Neural-network predictions for known or invented materials (not simulated directly):

Crystal; Method; Remark; n-type Schottky barrier [eV]
ScCo on Si(001), with segregated Ge; ML-r2SCAN with HSE06 band edges; this method failed a lab check; 0.2
FeSn on ZnO (000-1); ML-r2SCAN with HSE06 band edges; this method failed a lab check; 0.1
BaSi on InP(001); ML-r2SCAN with HSE06 band edges; this method failed a lab check; 0.1
PtGa2 on GaN (000-1); ML-r2SCAN with HSE06 band edges; this method failed a lab check; 1.4
AuCu on Si (110); ML-r2SCAN with HSE06 band edges; this method failed a lab check; 0.7
Ni2P on AlN (000-1); ML-r2SCAN with HSE06 band edges; this method failed a lab check; 2.4
ScNi5 on SiGe (001); ML-r2SCAN with HSE06 band edges; this method failed a lab check; 0.5
ZrNi2Si2 on Si(111), with segregated Sr; ML-r2SCAN with HSE06 band edges; this method failed a lab check; 0.4
Y3Si5 on 6H-SiC (000-1); ML-r2SCAN with HSE06 band edges; this method failed a lab check; 1.8
ZrAl3 on 3C-SiC (001); ML-r2SCAN with HSE06 band edges; this method failed a lab check; 0.4
Pt3In on Si (111), with As segregation; ML-r2SCAN with HSE06 band edges; this method failed a lab check; 0.6
Ti2AlC on ZnS (110); ML-r2SCAN with HSE06 band edges; this method failed a lab check; 1.0
CoGa on H-terminated diamond (001); ML-r2SCAN with HSE06 band edges; this method failed a lab check; 4.9
PtBi2 on Ge (001); ML-r2SCAN with HSE06 band edges; this method failed a lab check; 0.7
Sc2Pt on InAlAs2 (001); ML-r2SCAN with HSE06 band edges; this method failed a lab check; 0.3
Hf2Ni on β-Ga2O3(100); ML-r2SCAN with HSE06 band edges; this method failed a lab check; 0.0